Surrogate-model predictions for known or invented materials.

crystal & theory & result \\
\hline
MgS/In$_{0.1875}$Al$_{0.8125}$As$_{0.625}$Sb$_{0.375}$ heterojunction grown on GaAs(001) & ML-HSE06+SOC & estimated band gap of MgS 4.4 eV \\
AlAsSb (43.75% Sb)/In$_{0.5}$Al$_{0.125}$Ga$_{0.375}$P heterojunction grown on AlP$_{0.875}$Sb$_{0.125}$(110) & ML-HSE06+SOC & estimated band gap of AlAs$_{0.5625}$Sb$_{0.4375}$ 0.8 eV \\
Si0.09375Ge0.90625/AlAs0.4375P0.5625 on Si0.75Ge0.25(001) & ML-HSE06+SOC & estimated band gap of Si$_{0.09375}$Ge$_{0.90625}$ 0.7 eV \\
GaAsSb (81.25% Sb)/InAs heterojunction grown on InP(001) & ML-HSE06+SOC & estimated band gap of GaAs$_{0.1875}$Sb$_{0.8125}$ 0.6 eV \\
GaAs/SiGe (3.125% Ge) heterojunction grown on AlAs$_{0.75}$Sb$_{0.25}$(001) & ML-HSE06+SOC & estimated band gap of GaAs 0.9 eV \\
Al0.875Ga0.125N/In0.375Ga0.625N on ZnO(0001) & ML-HSE06+SOC & estimated band gap of Al$_{0.875}$Ga$_{0.125}$N 4.4 eV \\
InAsSb (6.25% Sb)/In$_{0.1875}$Al$_{0.0625}$Ga$_{0.75}$As$_{0.5}$Sb$_{0.5}$ heterojunction grown on GaAs(001) & ML-HSE06+SOC & estimated band gap of InAs$_{0.9375}$Sb$_{0.0625}$ 0.25 eV \\
InAlP (50% In)/SiGe (9.375% Ge) heterojunction grown on Si$_{0.875}$Ge$_{0.125}$(001) & ML-HSE06+SOC & estimated band gap of In$_{0.5}$Al$_{0.5}$P 1.7 eV \\